According to ML-r²SCAN, the (100) monoclinic Bi2Pd3Y surface (space group C2/m, #12) has an O adsorption energy (r2SCAN) of -0.6 eV.

At the ML model of the study of adsorption in HSE06+D4 (starting from r²SCAN's structures) level, the (011) monoclinic Co3Fe3Ge2 surface (space group P21, #4) shows a ΔE_N* (HSE06+D4) of -0.6 eV.

At the ML model of the study of adsorption in HSE06+D4 (starting from r²SCAN's structures) level, the (101) tetragonal MoOZr surface (space group P4/nmm, #129) shows an energy of adsorption of N2 from the D4-corrected HSE06 hybrid functional of -2.5 eV.

According to an ML model of the study of adsorption in HSE06 (starting from r²SCAN's structures), the (010) orthorhombic As2PdSr surface (space group Cmcm, #63) has a ΔE_Cl* (HSE06) of -1.3 eV.

At the ML model of the study of adsorption in HSE06 (starting from r²SCAN's structures) level, the (20-23) hexagonal BaFeO3 surface (space group P63/mmc, #194) shows an E_ads of OH (HSE06) of 0.7 eV.

At the ML-r²SCAN level, the (211) tetragonal MgYZr surface (space group I4/mmm, #139) shows a H adsorption energy (r2SCAN) of -1.1 eV.

At the ML model of the study of adsorption in HSE06+D4 (starting from r²SCAN's structures) level, the (111) cubic Fe4HfPd surface (space group F-43m, #216) shows a ΔE_S* (HSE06+D4) of -3.1 eV.

According to an ML model of the study of adsorption in HSE06 (starting from r²SCAN's structures), the (110) surface of SrRhO2 (space group C2/m) has a ΔE_O* (HSE06) of 1.6 eV.